In place of calculations or measurements, all entries below give a machine-learned model's estimate of what the named method would yield. Some random noise has been added.

Here the E_bind for neutral pair from neutral constituents (energy released on pairing) for a Ti–Na defect pair (Ti_{i}–Na_{i}) in Cd1 Te1 is given by ML-predicted HSE06 as 0.3 eV.
For a system consisting of the interface between K(110) and WSi2(001) containing Cr at 8.9 atoms per nm² (remark: not checked against measurements), the ML-predicted r2SCAN interfacial work of separation (both surfaces relaxed, impurity retained by the one that binds it more strongly) is 0.78 J m-2.
ML-predicted HSE06 E_bind for neutral pair from neutral constituents (positive if bound) for a defect pair of Mo replacing Ti and a vacancy on the O sublattice in anatase titanium dioxide (I41/amd, no. 141): 1.28 eV.
The best-site segregation energy obtained with ML-predicted r2SCAN for the Ir2Si/SiGe(100) heterointerface hosting a single Co interstitial (remark: an idealized interface) is -1.66 eV.
The ML-predicted HSE06 number for the binding energy of the complex (neutral defects, positive = bound) of Au on Cu's site next to interstitial Ni in Cu2O (Pn-3m) is 0.7 eV.
The short answer is that the ML-predicted r2SCAN best-site segregation energy (interface minus semiconductor interior) for Ni3Ge (Cu3Au type) on Si(100) with the Cl interstitial at the interface (remark: an idealized interface) is -2.9 eV.
For the neutral binding energy (referenced to the two isolated neutral defects, positive if pairing is favoured) of a single Pd adatom directly beside substitutional Sb on the Se site in single-layer MoSe2, ML-predicted HSE06 yields 1.7 eV.
Modelling the nearest-neighbour configuration of substitutional Ge on the W site and the S monovacancy in single-layer WS2 with ML-predicted HSE06, one finds that the pair binding energy (energy of the isolated neutral defects minus that of the neutral pair) is 1.17 eV.
In the case of C on Ti's site next to La on Ti's site in anatase TiO2 (I41/amd), the binding energy (positive if they attract) (between neutral defects) from ML-predicted HSE06 is 1.92 eV.
Q: What is the ML-predicted HSE06 attachment energy (one extra neutral interstitial joining a neutral cluster, positive if bound) for the N interstitial held at a complex of one vacancy and four Mg on adjoining lattice sites in diamond-cubic Ge (Fd-3m)? A: about 4.71 eV.
What does ML-predicted HSE06 give for the binding energy (positive if they attract) (between neutral defects) of substitutional H on the O site complexed with interstitial O in Si₂N₂O (Cmc2₁)? 3.31 eV.
With the ML-predicted HSE06 functional, the binding energy (positive if they attract) (between neutral defects) for substitutional chromium on the gallium site paired with a nitrogen interstitial in zinc-blende GaAs works out to 2.29 eV.
The ML-predicted HSE06 prediction for the binding energy of the complex (neutral defects, isolated defects minus complex) of the Sᵢ–Ga(Si) pair in silicon-I is 0.7 eV.
For the binding energy of the complex (neutral defects, positive means attraction) of the W–Zr complex (W_i–Zr_Ge) in zinc-blende SiGe (F-43m, ordered alloy), ML-predicted HSE06 yields 1.3 eV.
For reference, the ML-predicted r2SCAN relaxed work of adhesion for Au(001)/B-terminated NbB2(0001) with a sheet density of 8.0e14 C atoms per cm² between film and substrate (remark: not checked against measurements) is about 0.4 J m-2.
Here the Eb (neutral defects, positive = bound) for Cr on Ge's site next to interstitial Pd in diamond-cubic Ge (Fd-3m) is given by ML-predicted HSE06 as 1.41 eV.
The ML-predicted r2SCAN+rVV10 value of the relaxed separation energy per unit area for TiSi(210) covered first with 0.40 ML of Cr and then with In(101) (remark: this method has passed no lab check, and failed one on pairs that react) is 2.3 J m-2.
